Surrogate-model predictions

ML-r2SCAN+rVV10 gives SnTe(110) grown on ThS2(100) an interfacial work of separation of 0.4 J/m2. ML-r2SCAN+rVV10 gives KLaS2(10-14) grown on CuInTe2(110) an interfacial work of separation of 0.4 J/m2. ML-r2SCAN+rVV10 gives Lu(10-10) grown on AlN(10-10) (remark: this method failed a lab check: work of separation) an interfacial work of separation of 2.6 J/m2. ML-r2SCAN+rVV10 gives P4132 Mo3Al2C(100) on Ccce AuSn4(010) an interfacial work of separation of 2.3 J/m2.